Formula  Space group  System  Theory  Remark  Result
As6 Ge15 Sb2 Te24 Zn1  Cccm  -  ML-r²SCAN+rVV10  -  plasma frequency 1.73 eV
Ag  Fm-3m  dilute As solute  ML-r2SCAN meta-GGA  -  enthalpy of solution from the pure element 0.39 eV
melt-quenched amorphous La2O3-SiO2-P2O5-B2O3 (26 mol% La2O3, 18.7 mol% P2O5 and 17.9 mol% B2O3, balance SiO2)  -  -  ML-r²SCAN+rVV10  a learned potential made the glass  Young modulus 60 GPa
melt-quenched amorphous S47Ge27Te26  -  -  ML-r²SCAN+rVV10  a learned potential made the glass  mass density 3.68 g/cm³
Sc6Zn2In3Ag4 intermetallic  Cm  (110) surface plane  ML-r2SCAN meta-GGA  -  E_vac − EF 3.81 eV
amorphous Mg53Sn28Al19 oxide  -  -  ML-r²SCAN+rVV10  a learned potential made the glass  Young modulus 134 GPa
WOF4 (tungsten oxytetrafluoride)  P2_1/c  -  ML-r²SCAN+rVV10  without LO-TO splitting  maximum zone-center phonon frequency (no LO-TO splitting) 1041 cm-1
interface of InxGa1−xAs (x = 0.5) with AlP, strained to AlAs0.5625P0.4375 (001)  -  -  ML-HSE06 with spin–orbit coupling  this method failed a lab check  CBO (AlP relative to In0.5Ga0.5As) -0.03 eV